compound	method	remark	WF_eff [eV]
Pb₃Al/HfO₂ interface	ML-r²SCAN	a learned potential made the glass; this method failed a lab check	3.79
largely disordered PdTa/ZrO₂ interface	ML-r²SCAN	a learned potential made the glass; this method failed a lab check	3.89
ZrCr/SiO₂ interface	ML-r²SCAN	a learned potential made the glass; this method failed a lab check	3.58
largely disordered MoTc/HfO₂ interface	ML-r²SCAN	a learned potential made the glass; this method failed a lab check	4.09
crystalline Ta₃AlN₄/ZrO₂ interface, with 2 O/nm² at the interface	ML-r²SCAN	a learned potential made the glass; this method failed a lab check	4.02
Co3Zr on amorphous SiO2	ML-r²SCAN	a learned potential made the glass; this method failed a lab check	3.85
Pd3Ta on amorphous HfO2	ML-r²SCAN	a learned potential made the glass; this method failed a lab check	4.31
Tl₃V/SiO₂ interface	ML-r²SCAN	a learned potential made the glass; this method failed a lab check	3.77
crystalline Pd₃Hf/Al₂O₃ interface	ML-r²SCAN	a learned potential made the glass; this method failed a lab check	4.40
Hf₃Tl/HfO₂ interface	ML-r²SCAN	a learned potential made the glass; this method failed a lab check	3.51
crystalline WTaC₂/ZrO₂ interface	ML-r²SCAN	a learned potential made the glass; this method failed a lab check	4.01
largely disordered Ru3Lu on amorphous Al2O3 with 2 O/nm² between them	ML-r²SCAN	a learned potential made the glass; this method failed a lab check	4.08
Co₃Pb/HfO₂ interface	ML-r²SCAN	a learned potential made the glass; this method failed a lab check	4.28
CuOs/ZrO₂ interface, with 4.5 O/nm² at the interface	ML-r²SCAN	a learned potential made the glass; this method failed a lab check	4.84
crystalline Zr₃NbN₄/HfSiO₄ interface	ML-r²SCAN	a learned potential made the glass; this method failed a lab check	3.71
AlSb/ZrO₂ interface	ML-r²SCAN	a learned potential made the glass; this method failed a lab check	3.67
Co3Ga on amorphous HfO2	ML-r²SCAN	a learned potential made the glass; this method failed a lab check	4.15
Ru₃Au/HfSiO₄ interface	ML-r²SCAN	a learned potential made the glass; this method failed a lab check	4.78
Ru3W on amorphous SiO2	ML-r²SCAN	a learned potential made the glass; this method failed a lab check	4.30
crystalline Zr₃MoN₄/HfO₂ interface, with 4.5 O/nm² at the interface	ML-r²SCAN	a learned potential made the glass; this method failed a lab check	4.45
largely disordered CrMg/Al₂O₃ interface	ML-r²SCAN	a learned potential made the glass; this method failed a lab check	3.34
crystalline NbRh/Al₂O₃ interface, with 2 O/nm² at the interface	ML-r²SCAN	a learned potential made the glass; this method failed a lab check	4.36
crystalline MoTa/HfO₂ interface	ML-r²SCAN	a learned potential made the glass; this method failed a lab check	3.89
crystalline Ti₃TaN₄/SiO₂ interface	ML-r²SCAN	a learned potential made the glass; this method failed a lab check	3.48
largely disordered Sr/Al₂O₃ interface	ML-r²SCAN	a learned potential made the glass; this method failed a lab check	3.17
crystalline AlHf/Al₂O₃ interface, with 4.5 O/nm² at the interface	ML-r²SCAN	a learned potential made the glass; this method failed a lab check	3.51
Re₃Zr/HfO₂ interface, with 2 O/nm² at the interface	ML-r²SCAN	a learned potential made the glass; this method failed a lab check	3.93
crystalline MoOs/ZrO₂ interface	ML-r²SCAN	a learned potential made the glass; this method failed a lab check	4.21
SnBi/ZrO₂ interface	ML-r²SCAN	a learned potential made the glass; this method failed a lab check	4.33
Bi3Fe on amorphous SiO2	ML-r²SCAN	a learned potential made the glass; this method failed a lab check	4.05
AuCr/HfO₂ interface	ML-r²SCAN	a learned potential made the glass; this method failed a lab check	4.22
Mg₃Cu/SiO₂ interface	ML-r²SCAN	a learned potential made the glass; this method failed a lab check	3.38